melt-quenched amorphous Te₀.₆Ba₀.₂₇Ti₀.₁₃O₁.₇₃
functional: ML-r2SCAN+rVV10
remark: a learned potential made the glass
E: 39.1 GPa